- Al<sub>3</sub>As<sub>2</sub>Rh (P4/mmm): ML-DFT-r2SCAN Poisson's ratio 0.337